Surrogate-model predictions

According to estimated DFT-HSE06, an In-for-Hf substitution neighboring N in an interstitial position (In$_\text{Hf}$–N$_\text{i}$) in m-HfO$_2$ has a binding energy E$_b$ (positive = bound) for In$_\text{Hf}$′ + N$_\text{i}$′ ⇌ (In$_\text{Hf}$-N$_\text{i}$)′′ of -0.11 eV. At the ML-DFT-HSE06 level, a Fe-for-Ga substitution neighboring a Hf-for-Ga substitution (FeGa–HfGa) in GaP shows a binding energy E$_b$ (positive = bound) for Fe$_\text{Ga}$′ + Hf$_\text{Ga}^{•}$ ⇌ (Fe$_\text{Ga}$-Hf$_\text{Ga}$)$^{×}$ of 0.48 eV. According to ML-predicted DFT-HSE06, a Mg-for-B substitution neighboring a Sn-for-B substitution (MgB–SnB) in h-BN has a binding energy E$_b$ (positive = bound) for Mg$_\text{B}$′ + Sn$_\text{B}$′ ⇌ (Mg$_\text{B}$-Sn$_\text{B}$)′′ of 0.03 eV. According to ML-predicted DFT-HSE06, a Be-for-Si substitution neighboring N in an interstitial position (Be$_\text{Si}$–N$_\text{i}$) in 4H-SiC (space group P6$_3$mc, hexagonal) has a binding energy E$_b$ (positive = bound) for Be$_\text{Si}$′′ + N$_\text{i}^{×}$ ⇌ (Be$_\text{Si}$-N$_\text{i}$)′′ of 0.95 eV. At the ML-estimated DFT-HSE06 level, a vacancy of C next to interstitial Ni in C (space group Fd-3m) shows a binding energy E$_b$ (positive = bound) for V$_\text{C}$′ + Ni$_\text{i}^{•}$ ⇌ (V$_\text{C}$-Ni$_\text{i}$)$^{×}$ of 6.51 eV. According to ML-predicted DFT-HSE06, a B-for-Mg substitution neighboring Fe in an interstitial position (B$_\text{Mg}$–Fe$_\text{i}$) in MgO has a binding energy E$_b$ (positive = bound) for Fermi energy at the conduction band edge of 2.46 eV. According to surrogate DFT-HSE06, a K-for-Si substitution neighboring an Y-for-Si substitution (KSi–YSi) in sinoite (Si$_2$N$_2$O) has a binding energy E$_b$ (positive = bound) for neutral defects of 1.7 eV. At the surrogate DFT-HSE06 level, a substitutional F dopant neighboring H in an interstitial position (F$_\text{Si}$–H$_\text{i}$) in Si shows a binding energy E$_b$ (positive = bound) for Fermi energy at the conduction band edge of 2.05 eV. According to surrogate DFT-HSE06, a Sc-for-Ga substitution neighboring a Ga monovacancy (ScGa–VGa) in monoclinic Ga$_2$O$_3$ has a binding energy E$_b$ (positive = bound) for Sc$_\text{Ga}^{×}$ + V$_\text{Ga}$′ ⇌ (Sc$_\text{Ga}$-V$_\text{Ga}$)′ of 0.07 eV. According to surrogate DFT-HSE06, a Fe-for-Hf substitution neighboring a W-for-Hf substitution (FeHf–WHf) in hafnon (HfSiO$_4$) has a binding energy E$_b$ (positive = bound) for Fe$_\text{Hf}$′′ + W$_\text{Hf}$′′′ ⇌ (Fe$_\text{Hf}$-W$_\text{Hf}$)′′′′′ of -1.39 eV. According to estimated DFT-HSE06, Al on Ga's site next to Br on As's site in zinc-blende GaAs (space group F-43m) has a binding energy E$_b$ (positive = bound) for Al$_\text{Ga}^{×}$ + Br$_\text{As}^{••}$ ⇌ (Al$_\text{Ga}$-Br$_\text{As}$)$^{••}$ of 0.07 eV. At the ML-DFT-HSE06 level, a Ge-for-Zn substitution neighboring Co in an interstitial position (Ge$_\text{Zn}$–Co$_\text{i}$) in ZnSe shows a binding energy E$_b$ (positive = bound) for neutral defects of 0.48 eV. According to ML-DFT-HSE06, Ca on Al's site next to interstitial Li in rhombohedral LaAlO3 (space group R-3c) has a binding energy E$_b$ (positive = bound) for Ca$_\text{Al}^{×}$ + Li$_\text{i}^{•}$ ⇌ (Ca$_\text{Al}$-Li$_\text{i}$)$^{•}$ of 0.24 eV. According to ML-estimated DFT-HSE06, a Cd-for-Ga substitution neighboring a Li-for-Ga substitution (CdGa–LiGa) in GaSb has a binding energy E$_b$ (positive = bound) for Fermi energy at the conduction band edge of -0.48 eV. According to estimated DFT-HSE06, a Lu-for-Si substitution neighboring a P-for-Si substitution (LuSi–PSi) in zinc blende Si$_{0.5}$Ge$_{0.5}$ (alloy in an ordered configuration) has a binding energy E$_b$ (positive = bound) for neutral defects of 1.3 eV. At the ML-estimated DFT-HSE06 level, a Ga-for-Al substitution neighboring H in an interstitial position (Ga$_\text{Al}$–H$_\text{i}$) in AlN shows a binding energy E$_b$ (positive = bound) for Ga$_\text{Al}^{×}$ + H$_\text{i}$′ ⇌ (Ga$_\text{Al}$-H$_\text{i}$)′ of 0.06 eV. According to surrogate DFT-HSE06, Ga on Ge's site next to Zn on Ge's site in diamond-cubic Ge (space group Fd-3m) has a binding energy E$_b$ (positive = bound) for neutral defects of -0.11 eV. According to ML-estimated DFT-HSE06, a Cl-for-S substitution neighboring a S monovacancy (ClS–VS) in 2H-WS$_2$ (space group P6$_3$/mmc, hexagonal) has a binding energy E$_b$ (positive = bound) for Cl$_\text{S}^{×}$ + V$_\text{S}$′ ⇌ (Cl$_\text{S}$-V$_\text{S}$)′ of 0.5 eV. At the surrogate DFT-HSE06 level, a Zn-for-Ge substitution neighboring Mn in an interstitial position (Zn$_\text{Ge}$–Mn$_\text{i}$) in alpha-quartz GeO$_2$ (space group P3$_1$21, trigonal) shows a binding energy E$_b$ (positive = bound) for neutral defects of 6.62 eV. According to ML-DFT-HSE06, a C-for-N substitution neighboring a Hf-for-Ga substitution (CN–HfGa) in GaN has a binding energy E$_b$ (positive = bound) for neutral defects of 2.91 eV. According to surrogate DFT-HSE06, a Nb-for-Zr substitution neighboring Fe in an interstitial position (Nb$_\text{Zr}$–Fe$_\text{i}$) in m-ZrO$_2$ has a binding energy E$_b$ (positive = bound) for Fermi energy at mid-gap of -0.1 eV. At the estimated DFT-HSE06 level, a Li-for-Be substitution neighboring Cl in an interstitial position (Li$_\text{Be}$–Cl$_\text{i}$) in bromellite (BeO) shows a binding energy E$_b$ (positive = bound) for Li$_\text{Be}$′ + Cl$_\text{i}^{•}$ ⇌ (Li$_\text{Be}$-Cl$_\text{i}$)$^{×}$ of 1.28 eV. At the ML-estimated DFT-HSE06 level, C on O's site next to interstitial Cu in bixbyite In2O3 (space group Ia-3) shows a binding energy E$_b$ (positive = bound) for C$_\text{O}^{••}$ + Cu$_\text{i}^{•}$ + 3 e⁻ ⇌ (C$_\text{O}$-Cu$_\text{i}$)$^{×}$ of 1.17 eV. At the ML-DFT-HSE06 level, Fe on Zr's site next to Ti on Hf's site in HfZrO4 (space group Pc) (an ordered alloy) shows a binding energy E$_b$ (positive = bound) for Fe$_\text{Zr}$′′ + Ti$_\text{Hf}^{×}$ ⇌ (Fe$_\text{Zr}$-Ti$_\text{Hf}$)′′ of 0.2 eV. At the ML-predicted DFT-HSE06 level, Be on Zr's site next to Ge on Zr's site in ZrSiO4 (space group I41/amd) shows a binding energy E$_b$ (positive = bound) for Be$_\text{Zr}^{×}$ + Ge$_\text{Zr}^{×}$ ⇌ (Be$_\text{Zr}$-Ge$_\text{Zr}$)$^{×}$ of 0.49 eV. At the surrogate DFT-HSE06 level, a Si-for-Y substitution neighboring Co in an interstitial position (Si$_\text{Y}$–Co$_\text{i}$) in cubic Y$_2$O$_3$ (space group Ia$\bar{3}$, cubic) shows a binding energy E$_b$ (positive = bound) for Si$_\text{Y}$′ + Co$_\text{i}^{×}$ ⇌ (Si$_\text{Y}$-Co$_\text{i}$)′ of 1.28 eV. According to ML-predicted DFT-HSE06, a Ga-for-Al substitution neighboring Fe in an interstitial position (Ga$_\text{Al}$–Fe$_\text{i}$) in AlAs has a binding energy E$_b$ (positive = bound) for neutral defects of 0.08 eV. According to ML-estimated DFT-HSE06, a Fe-for-Al substitution neighboring a Ti-for-Al substitution (FeAl–TiAl) in corundum (Al$_2$O$_3$) has a binding energy E$_b$ (positive = bound) for Fe$_\text{Al}^{×}$ + Ti$_\text{Al}^{•}$ ⇌ (Fe$_\text{Al}$-Ti$_\text{Al}$)$^{•}$ of 0.1 eV. According to estimated DFT-HSE06, S on O's site next to Sc on Si's site in α-quartz SiO2 (space group P3221) has a binding energy E$_b$ (positive = bound) for Fermi energy at the valence band edge of 4.94 eV. At the ML-predicted DFT-HSE06 level, an Al-for-Zn substitution neighboring a C-for-O substitution (AlZn–CO) in ZnO shows a binding energy E$_b$ (positive = bound) for neutral defects of 1.22 eV. At the ML-predicted DFT-HSE06 level, a Be-for-Mo substitution neighboring a Sr-for-Mo substitution (BeMo–SrMo) in 2H-MoS$_2$ shows a binding energy E$_b$ (positive = bound) for Be$_\text{Mo}$′ + Sr$_\text{Mo}^{×}$ ⇌ (Be$_\text{Mo}$-Sr$_\text{Mo}$)′ of 1.85 eV. At the surrogate DFT-HSE06 level, Br on Te's site next to interstitial vanadium (V, which isn't a vacancy) in zinc-blende CdTe (space group F-43m) shows a binding energy E$_b$ (positive = bound) for neutral defects of 0.43 eV.